F-43m TiNiSn(110) on I-42d CuGaSe2(101) / ML-r2SCAN+rVV10 with HSE06 band edges / VBO (TiNiSn relative to CuGaSe2): 0.37 eV
Ru(0001) in contact with pseudobrookite-structured Ta3N5(110) / ML-r2SCAN+rVV10 (remark: this method failed a lab check) / reversible work per unit area to separate the interface into two free surfaces: 2.34 J/m2
amorphous aluminum silicon boron yttrium oxide (Si/(Al+Si+B+Y) = 0.2, B/(Al+Si+B+Y) = 0.14, Y/(Al+Si+B+Y) = 0.07) / ML-r2SCAN with HSE06's shift (remark: a learned potential made the glass; this method failed a lab check) / predicted Tauc gap: 6.30 eV
Pr2In2Ge (C2/m) / ML-r²SCAN / ΔHf: -0.70 eV/atom
cubic elemental chromium (Cr) (Pm-3n, no. 223), Ir as a dilute alloying solute / ML-r²SCAN / solution enthalpy referenced to the pure solute element: -0.16 eV
rhombohedral Sc3Co2 (R-3, no. 148) / ML-r2SCAN+rVV10 / ΔHf: -0.14 eV/atom
monoclinic Fe8Au2Ca (0 1 0) (C2/m, no. 12) / ML-r²SCAN / vacuum work function: 3.93 eV
Cu(001) in contact with In2O3(110) (bixbyite type) / ML-r2SCAN+rVV10 with HSE06 band edges / n-type barrier height: -0.06 eV
Zr3BeP2 (C2/m) / ML-r2SCAN+D4 / bulk elastic modulus: 144 GPa
tetragonal LiFeGe4 (1 1 2) (I4/mcm, no. 140) / ML-r²SCAN / vacuum work function: 4.01 eV
hexagonal burnt lime (CaO) (P6_3/mmc, no. 194), neutral O vacancy (VO), O-rich / ML-r²SCAN / ΔEf: 6.98 eV
roterbärite (BiCuPdSe3), substitutional Mg impurity at the Cu site (MgCu), in the growth that favours it most / ML-r2SCAN with HSE06 band edges (remark: further charges may be stable) / defect formation energy with EF halfway between the VBM and CBM: 0.44 eV
InxAl1−xAs (x = 0.8125)/Al0.5625Ga0.4375As0.1875Sb0.8125, (001) orientation, at the in-plane lattice constant of GaSb / ML-HSE06 + SOC (remark: this method failed a lab check) / VBO (In0.8125Al0.1875As relative to Al0.5625Ga0.4375As0.1875Sb0.8125): -0.34 eV
amorphous aluminum magnesium oxide (Al0.89Mg0.11O1.445) / ML-r²SCAN (remark: a learned potential made the glass) / static relative permittivity εr: 8.6
AlAs0.5P0.5/Zn0.6875Cd0.3125S0.4375Se0.5625 on Al0.875Ga0.125As(001) / ML-HSE06 + SOC (remark: this method failed a lab check) / VBO (AlAs0.5P0.5 relative to Zn0.6875Cd0.3125S0.4375Se0.5625): 0.49 eV
rhombohedral Y5La2 (R-3m, no. 166) / ML-r²SCAN / Drude plasma frequency: 2.35 eV